Estimates for ideal, clean interfaces

compound	theory	remark	work of separation [J/m²]
La₂O₂Se (011̄1)/Sm₂O₂Se (011̄1)	ML-predicted r2SCAN+rVV10	-	1.24
YIr₂ (111)/Ti (0001)	ML-predicted r2SCAN+rVV10	-	4.26
YMg (100)/Ti₃Ge (110)	ML-predicted r2SCAN+rVV10	-	2.36
NbB₂ (0001)/Cu (100)	ML-predicted r2SCAN+rVV10	-	4.16
Pm-3m MgPd(110) on I4/mmm TiGa3(112)	ML-predicted r2SCAN+rVV10	-	2.43
MgSe (100)/hexagonal GaN (101̄0)	ML-predicted r2SCAN+rVV10	-	1.03
P63/mmc Tm(10-11) on Pm-3m MgAu(100)	ML-predicted r2SCAN+rVV10	-	3.09
Ni (001)/Si-ended V₃Si (111) stack	ML-predicted r2SCAN+rVV10	this method has passed no lab check, and failed one on pairs that react	4.59
ScAl₃ (100)/Nb₄N₅ (100)	ML-predicted r2SCAN+rVV10	-	2.56
RbTmS₂ (101̄1)/AlGaN₂ (010) [wurtzite (10-10)]	ML-predicted r2SCAN+rVV10	-	0.84
Cd (0001)/4H-structured SiC (112̄0) stack	ML-predicted r2SCAN+rVV10	this method failed its lab check	1.41
PtSn (101̄1)/BeO (101̄0)	ML-predicted r2SCAN+rVV10	this method failed a lab check: work of separation	0.77
Y₂C (0001)/Al (100)	ML-predicted r2SCAN+rVV10	-	2.46
SrRuO₃ (100)/ZrCoBi (110)	ML-predicted r2SCAN+rVV10	this method failed a lab check: work of separation	2.15
HoTl (111)/MoSi₂ (001)	ML-predicted r2SCAN+rVV10	-	2.65
P63/mmc Co(0001) on Fddd TiSi2(010)	ML-predicted r2SCAN+rVV10	-	3.89
RuGa₂ (001)/LaSeF (0001)	ML-predicted r2SCAN+rVV10	-	0.97
HoMg (100)/RbI (110)	ML-predicted r2SCAN+rVV10	this method failed a lab check: work of separation	0.46
NaBiO₃ (0001)/NdBO₃ (011)	ML-predicted r2SCAN+rVV10	-	1.28
Co₂FeAl (111)/GaP (111)A	ML-predicted r2SCAN+rVV10	this method failed a lab check: work of separation	3.18
Ta₂C (0001)/NdAlO₃ (112̄0)	ML-predicted r2SCAN+rVV10	this method failed a lab check: work of separation	2.42
AgMg (110)/BaO-ended BaSnO₃ (001) stack	ML-predicted r2SCAN+rVV10	this method failed a lab check: a work of adhesion's change between two substrates	0.74
ScS (100)/GeSe (100)	ML-predicted r2SCAN+rVV10	this method failed a lab check: work of separation	0.67
PrCd (111)/V₃Ge (100)	ML-predicted r2SCAN+rVV10	-	2.72